Neural-network predictions for known or invented materials (not calculations)

Q: What does ML-r²SCAN+rVV10 give for AuGaTe₄ (C2/m, monoclinic)?
A: The formation enthalpy is -0.10 eV per atom.

Task: estimate the ML-r²SCAN+rVV10 result for K₅In₄Br₉ (I4/mmm, tetragonal).
Answer: formation enthalpy -1.41 eV per atom

Task: estimate the ML-HSEsol result for Ga₃₁Sn₂N₁₅As₁₆ (P1, triclinic).
Answer: formation enthalpy -0.34 eV per atom

Task: estimate the ML-r²SCAN+rVV10 with HSE06 band edges result for R-3m GeSb2Te4(0001) on R-3m RbYS2(10-14).
Answer: valence band step from RbYS₂ to GeSb₂Te₄ 0.83 eV

Task: estimate the ML-HSE06 on a learned potential's paths result for barium interstitial migration in BaSe (Fm3̄m, cubic) (ion charge: 2, path: the easiest).
Answer: E_mig 0.76 eV

Task: estimate the ML model of the study of adsorption in HSE06 (starting from r²SCAN's structures) result for the (10-11) surface of Ho2Fe17C3 (R-3m).
Answer: HSE06 adsorption energy of OH -1.52 eV

Task: estimate the ML-r²SCAN+rVV10 result for non-crystalline SbTeSe (atomic ratio Sb:Te:Se = 32:35:33) (remark: a learned potential made the glass).
Answer: formation energy relative to the pure elements -0.07 eV per atom

Q: What does ML-r2SCAN meta-GGA give for HfO (P-62m)?
A: The resistivity ρ at 300 K is 21.9 uOhm cm.

Q: What does ML-r²SCAN+rVV10 give for Fd3̄m Si (110) covered by R3̄c Ba₃W₂O₉ (112̄3), fit 2 (remark: this method failed a lab check)?
A: The ideal work of separation is 1.11 J m⁻².

Q: What does an ML model of a learned potential give for non-crystalline GeAsTeSe (atomic ratio Ge:As:Te:Se = 20:51:20:9)?
A: The ρ_mass is 4.88 g cm⁻³.

Q: What does ML-r2SCAN meta-GGA give for the (103) facet of CoFeC (P4₂/mmc, tetragonal)?
A: The work function φ is 4.61 eV.

Q: What does ML-r2SCAN meta-GGA give for the (100) facet of K₂S (Pnma, orthorhombic)?
A: The γ_surf is 0.30 J m⁻².

Task: estimate the ML model of a dielectric-dependent hybrid + spin-orbit coupling result for the β-(Al₀.₆₂₅Ga₀.₃₇₅)₂O₃/β-(Al₀.₂₅Ga₀.₇₅)₂O₃ heterojunction on a (001) β-Ga₂O₃ substrate (remark: this method failed a lab check).
Answer: valence band step from β-Al₀.₅Ga₁.₅O₃ to β-Al₁.₂₅Ga₀.₇₅O₃ -0.20 eV

Task: estimate the ML-r2SCAN meta-GGA result for PuNi (Cmcm, orthorhombic).
Answer: free-carrier plasma frequency 3.09 eV

Task: estimate the ML-r²SCAN+rVV10 with HSE06 band edges result for N on S's site in NbS3 (P-1) (in the growth that favours it most) (remark: further charges may be stable).
Answer: E_form (EF at midgap) 1.96 eV

Task: estimate the ML-RPBE result for the (10-10) surface of ZrAg5 (P6/mmm).
Answer: DFT (RPBE) adsorption energy for H* -0.49 eV

Q: What does ML-HSE06 hybrid DFT give for non-crystalline GaTe (atomic ratio Ga:Te = 59:41) (remark: a learned potential made the glass)?
A: The estimated band gap Eg excluding band-tail states is 1.74 eV.

Q: What does ML-RPBE give for the (0001) facet of Sc₆MnFe₃Sn₁₀Ru₂ (P3̄, trigonal)?
A: The DFT (RPBE) adsorption energy for Cl* is -1.38 eV.

Task: estimate the ML-r²SCAN+rVV10 result for TaMoSb (P4/nmm, tetragonal).
Answer: formation enthalpy -0.09 eV per atom

Q: What does ML-HSE06 hybrid DFT give for a zinc-on-cadmium substitution in Hg₃CdS₄ (Pmn2₁, orthorhombic) (remark: further charges may be stable)?
A: The ε(+/0) − Ev is 0.01 eV.

Task: estimate the ML-r2SCAN meta-GGA result for Rb₃SrAl₂B₃O₁₀ (P2₁/m, monoclinic).
Answer: formation enthalpy -2.79 eV per atom

Q: What does ML-r²SCAN+rVV10 with HSE06 band edges give for a Pmmn Cu₃Ge (100) contact on R3̄m CdCl₂ (0001) (remark: this method failed a lab check)?
A: The n-type Schottky barrier height is 0.72 eV.

Task: estimate the ML-r²SCAN with HSE06 band edges result for N on O's site in Y2O2(O2) (C2/m) (remark: further charges may be stable).
Answer: ε(0/-) − Ev 2.76 eV

Task: estimate the ML-RPBE result for the (103) facet of AlNbTe (P4/nmm, tetragonal).
Answer: DFT (RPBE) adsorption energy for S* -1.84 eV